Machine-learning estimates for known or invented materials (not calculations):

ML-r2SCAN+rVV10 run on (201) monoclinic Sc4Se5O surface [#12] finished: surface formation energy = 0.53 J/m²
ML-r2SCAN+rVV10 run on (10-10) trigonal Hg3MnS4 surface [#156] finished: VBM depth below vacuum = 5.67 eV
ML-HSE06 run on SbBiPCl13 [Cmc21] finished: estimated band gap = 3.01 eV
ML-r2SCAN+rVV10 run on (21-31) rhombohedral I2Ru6Si surface [#148] finished: surface formation energy = 0.65 J/m²
ML-r2SCAN and r2SCAN+rVV10 run on orthorhombic Ra5Se4O [#71] finished: ε(0) = 15.8
ML-r2SCAN+rVV10 with HSE06 band edges run on Pbcn Rh2S3(100) on F-43m BP(100) finished: VBO (film relative to the substrate) = 0.06 eV
ML-HSE06 + SOC run on Si0.6875Ge0.3125/Zn0.75Mg0.25S0.5Se0.3125Te0.1875 on Si(001) (remark: this method failed a lab check) finished: CBO (second layer relative to the first layer) = 0.23 eV
ML-r2SCAN run on orthorhombic Ti2CrTc3 [#65] finished: plasma energy ħω_p = 5.33 eV
ML-r2SCAN+rVV10 with HSE06 band edges run on NbS2/α-In2Se3 monolayer (octahedral In down) contact (remark: this method failed a lab check) finished: E_c − E_F at the interface = 0.71 eV
ML-r2SCAN+rVV10 run on amorphous Ge23Sb11Se60Te6 (remark: a learned potential made the glass) finished: energy of formation from the elements = -0.17 eV/atom
ML-r2SCAN run on triclinic Ba3Cr4Sn8Ge3Se22 [#2] finished: electronic part of the relative permittivity (ε_el) = 11.9
ML-HSE06 + SOC run on junction between Zn0.9375Cd0.0625S0.6875Te0.3125 and In0.875Ga0.125P on a (001) In0.625Al0.375As substrate (remark: this method failed a lab check) finished: VBO (first layer relative to the second layer) = 0.02 eV